Machine-learning estimates, not calculations

a CuMnAs(001)/TaSb2(10-1) stack was studied in ML-estimated r2SCAN+rVV10, where its work of separation (WoS) equals 1.98 J/m2.
Within ML-estimated r2SCAN+rVV10, a V(100)/Cu2ZnGeS4(110) stack (remark: this method failed a lab check: work of separation) is found to have a work of separation (WoS) of 2.97 J/m2.
Ce(001) on a ZnAl2O4(001) substrate was studied in ML-estimated r2SCAN+rVV10 (remark: this method failed a lab check: a work of adhesion's change between two substrates), where its interfacial cleavage energy equals 1.79 J/m2.
a cubic SrZrO3(110)/Pb2OClF(010) stack was studied in ML-estimated r2SCAN+rVV10, where its work of separation (WoS) equals 0.88 J/m2.